The following values are all machine-learning estimates of the named functional's results, rather than calculations or measurements. Some random noise has been added.

We report the ML-r2SCAN best-site segregation energy for the ScRu (relaxed from COD 1523180)/Si(111) heterointerface hosting In occupying one Si site (remark: an idealized interface) as -1.72 eV.
The value we adopt for the ML-HSE06 interstitial-to-cluster binding energy of one Mn atom in an interstitial position added to a monovacancy with three Zn substituted in its first shell in Ge (remark: all defects neutral) is 1.9 eV.
Here the work of adhesion (energy per area to part the interface into relaxed surfaces, leaving the impurity where the energy is lower) for Pd(001) deposited over Cr at a coverage of 0.90 ML on tugarinovite-type MoO2(-101) (remark: this method has passed no lab check, and failed one on pairs that react) is given by ML-r2SCAN+rVV10 as 3.0 J/m².
If ML-HSE06 is used for a single Cr interstitial adjacent to a single Zn atom replacing Si in silicon, the resulting pair stabilization energy (energy saved by combining two neutral defects into a neutral complex) is 2.2 eV.
For the Cl-on-Ge substitution adjacent to the Sr-on-Ge substitution in germanium, the pair binding energy (neutral charge states, negative if unbound) expected from ML-HSE06 is about 3.3 eV.
The short answer is that the ML-HSE06 interstitial trapping energy (energy before capture minus energy after, neutral charge states throughout) for the vacancy-dopant cluster C4V in Si with an interstitial O atom attached is -0.1 eV.
For a system consisting of an interface holding Cl at a coverage of 2/3 ML between Rh(001) and Ga2O3(11-20) (corundum structure) (remark: this method failed a lab check: a work of adhesion's change between two substrates), the ML-r2SCAN+rVV10 relaxed work of separation is 0.39 J/m².
Checked the ML-r2SCAN segregation energy (energy change on moving the dopant from inside the semiconductor to its most stable interface site) for substitutional B at the Si(110) face beneath a layer of YIn3 (remark: an idealized interface) and got -0.9 eV.
The ML-HSE06 data give the neutral-state binding energy for one Cr atom in place of a host W atom and Br substituting for S in adjacent positions in the monolayer WS2 lattice as 1.9 eV.
The ML-HSE06 data give the binding energy (drop in energy from two distant neutral defects to one neutral pair) for a pair of adjacent defects in Ge comprising an extra S atom between lattice sites and B at an interstitial site as 1.5 eV.
Using ML-r2SCAN, we find that the bulk-to-interface transfer energy (dopant energy at the best interface site minus that in the semiconductor) for the Zn interstitial at the interface of Ta on Si(001) (remark: an idealized interface) is -2.4 eV.
Note that the ML-HSE06 complex binding energy (sum of the two neutral formation energies minus that of the neutral pair) for a pair of adjacent defects in GeO2 (P3121) comprising one As atom in place of a host O atom and H substituting for O is 0.5 eV.
The relaxed separation energy per unit area that ML-r2SCAN assigns to Sb(0001) deposited over 9.4e14 C atoms per square centimetre on Ta2O5(100) (B-type pentoxide structure) (remark: not checked against measurements) is 0.02 J/m2.
For the segregation energy (minimum dopant energy over interface sites minus its energy within the semiconductor) for one Al atom in place of a host Si atom at the interface between Zn and Si(110) (remark: an idealized interface), the ML-r2SCAN value is -1.0 eV.
Going by ML-r2SCAN+rVV10, the impurity-modified work of separation for rutile-type SnO2(100) covered first with 5.8e14 O atoms per square centimetre and then with Ni(111) (remark: this method failed a lab check: a work of adhesion's change between two substrates) should be 1.16 J/m2.
Here the binding energy for Sc2O3 (Ia-3) with an extra O atom between lattice sites sitting right next to Re substituting for Sc (remark: all defects neutral) is given by ML-HSE06 as about 2.4 eV.
ML-r2SCAN+rVV10 | an interface holding 11.9 atoms/nm² of C between Os(0001) and RuSi(110) (caesium chloride structure) (remark: this method has passed no lab check, and failed one on pairs that react) | impurity-modified work of separation | 3.5 J/m²
For NiAl(110) on Mo2C(111) (ζ-Fe2N structure) with C at a coverage of 1/3 ML where the two meet (remark: this method has passed no lab check, and failed one on pairs that react), the relaxed work of adhesion at the ML-r2SCAN+rVV10 level of theory is 3.0 J/m².
